Estimates for ideal, clean interfaces

surrogate r²SCAN+rVV10 run on ThIr5 (0001) on Sr2ZnN2 (001) (remark: this method failed a lab check: work of separation) finished: work of separation = 2.17 J/m²